Estimates for ideal, clean interfaces

Calculations on Pnma Ni2Si(100) on P42/nmc ZrO2(001) with estimated r2SCAN+rVV10 (remark: this method failed a lab check: work of separation) yield a work of separation of 1.67 J/m².
Calculations on Fm-3m Rh(100) on Pm-3n Nb3Ge(110) with estimated r2SCAN+rVV10 yield a work of separation of 5.74 J/m².